ML-r2SCAN and HSE06 predicts that monoclinic CaGd$_2$Se$_2$O$_3$ (P2$_1$/c, No. 14) has a static dielectric constant ε$_0$ of 17.0.
ML-r2SCAN+U and HSE06 predicts that monoclinic AgCo(SeO$_4$)(OH) (P2$_1$/c, No. 14) has a static dielectric constant ε$_0$ of 7.6.
ML-r2SCAN and HSE06 predicts that CdB2O4 (P63) has a static dielectric constant ε$_0$ of 9.4.
ML-r2SCAN meta-GGA gives trigonal strontium magnesium niobate (P-3m1, No. 164) a static dielectric constant ε$_0$ of 57.5.